At the ML-r2SCAN+rVV10 level, Zn2S3 [I212121] shows a modulus of rigidity (G) of 26.1 GPa.